# Learned estimates of DFT results for materials that may not exist (not first-principles results)

Calculations on monolayer ZrNCl on NiSi2(111) with ML-r2SCAN+rVV10 yield a rigid work of separation of 0.27 J/m².

With ML-r2SCAN+rVV10, we obtain for MoTe2 monolayer on an In(101) electrode a rigid work of separation of 0.45 J/m².

Calculations on monolayer Sb2Te3 on Sb(0001) with ML-r2SCAN+rVV10 yield a rigid work of separation of 0.32 J/m².

Calculations on GaSe monolayer on a Re(10-10) electrode with ML-r2SCAN+rVV10 yield a rigid work of separation of 2.01 J/m².